Machine-learning estimates, not calculations

| crystal | functional | remark | work of separation [J m⁻²] |
|---|---|---|---|
| Pbcn V2C(110) on Fm-3m ZrO2(110) | ML-predicted r²SCAN+rVV10 | this method failed a lab check: work of separation | 3.54 |
| dysprosium(0001) [P6₃/mmc]/titanium trialuminide (112) [I4/mmm] junction | ML-predicted r²SCAN+rVV10 | - | 2.6 |
| cadmium germanium arsenide (100) [I-42d]/aluminum nitride (0001)B [P6₃mc] junction | ML-predicted r²SCAN+rVV10 | - | 1.85 |
| lanthanum oxytelluride (103) [I4/mmm]/copper indium diselenide (110) [I-42d] junction | ML-predicted r²SCAN+rVV10 | - | 0.57 |
| Imm2 Cu2SnTe3(101) on P63/mmc Zr(0001) | ML-predicted r²SCAN+rVV10 | - | 2.23 |
| cobalt(0001) coating on disilicon dinitride oxide (010) (sinoite structure) | ML-predicted r²SCAN+rVV10 | this method failed its lab check | 2.46 |
| Pm-3m AuZn(100) on Pnnm CaBr2(100) | ML-predicted r²SCAN+rVV10 | this method failed a lab check: work of separation | 0.38 |
| Nb₃Au(110) [Pm-3n]/LaZn(110) [Pm-3m] junction | ML-predicted r²SCAN+rVV10 | - | 3.03 |
| Fm-3m NiSi2(111) on P63mc MoN(11-20) | ML-predicted r²SCAN+rVV10 | - | 2.73 |
| P-62m TaN(11-20) on I41/amd YSi2(001) | ML-predicted r²SCAN+rVV10 | - | 1.77 |
| Fm-3m PrN(100) on Fm-3m NaH(100) | ML-predicted r²SCAN+rVV10 | - | 0.42 |
| Fe(110) on MgCO3(10−14) (calcite structure) | ML-predicted r²SCAN+rVV10 | this method failed a lab check: a work of adhesion's change between two substrates | 0.64 |
| terbium(0001) [P6₃/mmc]/palladium silicide (0001) [P-62m] junction | ML-predicted r²SCAN+rVV10 | - | 3.78 |
| yttrium hexaboride (110) [Pm-3m]/tantalum diarsenide (20-1) [C2/m] junction | ML-predicted r²SCAN+rVV10 | - | 1.89 |
| PtCoO₂(01-12) [R-3m]/lead sulfide (110) [Fm-3m] junction | ML-predicted r²SCAN+rVV10 | this method failed a lab check: work of separation | 1.15 |
| yttrium disilicide (101) [I4₁/amd]/copper dialuminide (101) [I4/mcm] junction | ML-predicted r²SCAN+rVV10 | - | 1.98 |